Output of a DFT surrogate (not first-principles results)

C16H20TlN10 (P-1, No. 2) was studied in ML-r²SCAN+rVV10, where its electron effective mass equals 6.4 m_e.

Within ML-HSE, a C-for-N substitution in GaGeNSr2 (P21/m, No. 11) (remark: further charges may be stable) is found to have a (0/−) defect level above the top of the valence band of 0.17 eV.

AsNi2O14Re2V (P1, No. 1) (at 300 K) was studied in ML-r²SCAN+U, where its isotopically pure lattice thermal conductivity equals 2.03 W/(m K).

Within ML-r²SCAN+rVV10, Cu3In4Nb (I-42m, No. 121) is found to have an estimated energy band gap of 0.00 eV.

Within ML-r²SCAN, amorphous Fe0.56P0.33Zr0.11 (remark: a learned potential made the glass; the modulus is about 15% above a fully relaxed glass's) is found to have an elastic modulus (E) of 148 GPa.

The (100) surface of ThAsPO7 (P21) was studied in ML-r²SCAN, where its specific surface energy equals 0.59 J m-2.

Within ML-r²SCAN+rVV10 with HSE06 band edges, a F-for-Te substitution in ordered GeTe0.875S0.125 (R3m, No. 160) (in the growth that favours it most) (remark: further charges may be stable) is found to have a midgap formation energy of 1.52 eV.

Within ML-r²SCAN, FePY (P-62m, No. 189) is found to have a shear modulus G of 70 GPa.

AgBiS6Se2 (C2, No. 5) was studied in ML-HSE, where its optical permittivity ε_opt equals 8.5.

a-SiO2/(P,Yb)Ox/a-HfO2 (P:Yb = 75:25 in the interlayer) was studied in ML-r²SCAN (remark: a learned potential made the glass; this method failed a lab check; the HfO2 is largely crystalline), where its Vth shift equals -0.346 V.

amorphous Si0.44Al0.35P0.21O1.93 was studied in ML-r²SCAN+rVV10 (remark: a learned potential made the glass), where its ΔE_form equals -2.90 eV/atom.

amorphous Fe0.71B0.17Co0.12 was studied in ML-r²SCAN (remark: a learned potential made the glass; the modulus is about 15% above a fully relaxed glass's), where its elastic modulus (E) equals 170 GPa.